1. tetragonal CuAlTe₂(001)/rhombohedral GeTe(112̄0) stack: ML-r2SCAN+rVV10 (remark: this method failed a lab check) work of interfacial separation 0.47 J/m^2
2. RbHBrF in #6: ML-r2SCAN+rVV10 predicted energy band gap 5.11 eV
3. CdV₂O₆ (010) in #60: ML-r2SCAN+rVV10 ionization potential 8.26 eV
4. ZnMgS (50% Zn)/CdMgS (68.75% Cd) heterojunction, pseudomorphic on In₀.₂₅Ga₀.₇₅As(001): ML-HSE06 + spin-orbit coupling (remark: this method failed a lab check) barrier height for holes going from Zn₀.₅Mg₀.₅S to Cd₀.₆₈₇₅Mg₀.₃₁₂₅S -0.02 eV
5. LiZn₂Tl in #225, neutral Tl-site vacancy, Tl-rich regime: ML-r²SCAN defect formation energy 0.07 eV
6. LaSc0.75Y0.25O3/CaZr0.75Ti0.25O3 on Sr0.5Ca0.5HfO3(001): an ML model of a dielectric-dependent hybrid + spin-orbit coupling (remark: this method failed a lab check) barrier height for electrons going from LaSc₀.₇₅Y₀.₂₅O₃ to CaZr₀.₇₅Ti₀.₂₅O₃ -1.84 eV
7. Y₂WO₆ in #19, F substituting for O: ML-r2SCAN with HSE06 band edges (remark: further charges may be stable) (+1/0) defect level above the top of the valence band 4.01 eV
8. C12H32Ag2Cl8N2O6 in P-1: ML-HSE predicted energy band gap 4.48 eV
9. glassy silicon tantalum aluminum oxynitride (Ta/(Si+Ta+Al) = 0.25, Al/(Si+Ta+Al) = 0.06, N/(N+O) = 0.17): ML-r²SCAN (remark: a learned potential made the glass) ΔE_f -2.54 eV per atom
10. P63/mmc BN(0001) on Fd-3m Ag2MoSe4(110): ML-r2SCAN+rVV10 (remark: this method failed a lab check) work of interfacial separation 0.25 J/m^2
11. Sn6AsP3Se2 in C2/m: ML-r2SCAN+rVV10 bulk modulus 69 GPa
12. MnFe₂S₄ in #31: ML-HSEsol static k value 9.8
13. LaCrGe₂Bi₂O₁₀ in #14: ML-r2SCAN+U and HSE06 static k value 21.2
14. ZnCdSe (56.25% Zn)/Zn₀.₁₂₅Mg₀.₈₇₅S₀.₃₇₅Se₀.₆₂₅ heterojunction, pseudomorphic on InP(001): ML-HSE06 + spin-orbit coupling (remark: this method failed a lab check) barrier height for electrons going from Zn₀.₅₆₂₅Cd₀.₄₃₇₅Se to Zn₀.₁₂₅Mg₀.₈₇₅S₀.₃₇₅Se₀.₆₂₅ 0.84 eV
15. LiAlBi₂As₂O₁₀ in #15: ML-r2SCAN+rVV10 E_f -1.85 eV per atom
16. Mo(110) on CoSi(110) (FeSi type): ML-r2SCAN+rVV10 (remark: this method failed a lab check) work of separation (WoS) 4.27 J/m^2